ML-r2SCAN+rVV10 predicts that Na6Li2Te3S (P4/nmm) has a ΔH_f (incl. SOC) of -1.22 eV/atom.

ML-r²SCAN predicts that CsGd4IO10 (P-6) has a predicted smallest direct band-gap energy E_g,dir of 2.64 eV.

ML-r2SCAN+rVV10 predicts that an orthorhombic LaLuO3(100)/hexagonal MoSe2(0001) stack, coincidence cell 2 has a shortest interatomic distance across the interface of 3.03 Å.

ML-r2SCAN+U and HSE06 gives Co2(PaO4)Cl (P2_1/m) a total infrared absorption intensity of 6183 km/mol.